## TiW(100) (Fd-3m) [bcc (100)]/LiF(100) (Fm-3m) interface
ML-r2SCAN+rVV10 results
remark: this method failed a lab check
W_sep: 0.5 J/m2

## Fm-3m Co2FeGa(111) on F-43m GdN(111)B, fit 3
ML-r2SCAN+rVV10 results
remark: this method failed a lab check
W_sep: 3.1 J/m2

## CaCN2(01-12) (R-3m)/GaPO4(0001) (P3121) interface
ML-r2SCAN+rVV10 results
remark: this method failed a lab check
W_sep: 1.6 J/m2

## YSi(001) (Cmcm)/TiO2(101) (I41/amd) interface, fit 2
ML-r2SCAN+rVV10 results
remark: this method failed a lab check
W_sep: 1.5 J/m2

## Pt2Te3(0001) (R-3m)/CaSe(100) (Fm-3m) interface
ML-r2SCAN+rVV10 results
remark: this method failed a lab check
W_sep: 0.4 J/m2

## Au(100) (Fm-3m)/BaSe3(001) (P-421m) interface
ML-r2SCAN+rVV10 results
remark: this method failed a lab check
W_sep: 1.0 J/m2

## Xe(100) (Fm-3m)/Cu(100) (Fm-3m) interface, fit 2
ML-r2SCAN+rVV10 results
remark: this method failed a lab check
W_sep: 0.3 J/m2

## AlInP2(001) (P-4m2) [zincblende (100)]/ZnAl2O4(100) (Fd-3m) interface, fit 2
ML-r2SCAN+rVV10 results
remark: this method failed a lab check
W_sep: 1.9 J/m2